A fitted model's guesses (not first-principles results):

Task: estimate the ML-r2SCAN+rVV10 result for the (10-11) surface plane of rhombohedral Sc3SbSe2 in #166.
Answer: surface energy 1.05 J/m2

Task: estimate the ML-r2SCAN+rVV10 result for the (20-1) surface plane of monoclinic KCu3Se2 in #12.
Answer: surface energy 0.44 J/m2

Q: What does ML-r2SCAN+rVV10 give for the (001) surface plane of tetragonal Na5WSbSe8 in #81?
A: The surface energy is 0.30 J/m2.

Task: estimate the ML-r²SCAN result for the (201) surface plane of tetragonal Ca2Zn2Sn2Pt9 in #136.
Answer: surface energy 1.31 J/m2

Q: What does ML-r²SCAN give for the (110) surface of Sm3DyHo4 in Pmn21?
A: The surface energy is 1.04 J/m2.

Q: What does ML-r²SCAN give for the (1-10) surface plane of triclinic Ti8Ga4Co5Ir2 in #1?
A: The surface energy is 2.22 J/m2.

Q: What does ML-r²SCAN give for the (10-10) surface plane of hexagonal Sc3IrMn3Si2 in #189?
A: The surface energy is 1.81 J/m2.

Q: What does ML-r2SCAN+rVV10 give for the (310) surface plane of cubic PaLa3C in #221?
A: The surface energy is 1.03 J/m2.

Task: estimate the ML-r²SCAN result for the (001) surface plane of tetragonal AgCuSb2S4 in #121.
Answer: surface energy 0.24 J/m2

Q: What does ML-r²SCAN give for the (01-12) surface plane of trigonal SrCu2Se2 in #164?
A: The surface energy is 0.35 J/m2.

Q: What does ML-r²SCAN give for the (010) surface plane of orthorhombic Er2Bi in #62?
A: The surface energy is 0.91 J/m2.

Q: What does ML-r²SCAN give for the (01-11) surface plane of trigonal Hg9Ru2O12 in #164?
A: The surface energy is 0.34 J/m2.

Task: estimate the ML-r²SCAN result for the (11-20) surface of Ca5Si3 in P63/mcm.
Answer: surface energy 0.73 J/m2

Q: What does ML-r²SCAN give for the (211) surface plane of tetragonal BeB2O4 in #82?
A: The surface energy is 1.50 J/m2.

Task: estimate the ML-r²SCAN result for the (110) surface plane of cubic H3AcN2 in #206.
Answer: surface energy 0.42 J/m2

Q: What does ML-r²SCAN give for the (310) surface plane of tetragonal Zr4Al in #87?
A: The surface energy is 1.71 J/m2.